Estimated by a model fitted to DFT

According to ML-predicted DFT-HSE06, the complex formed by hafnium-site tungsten and the sodium interstitial in baddeleyite-type HfO$_{2}$ (remark: shallow levels aren't counted) has a transition level below conduction band (0/-2) of 0.51 eV.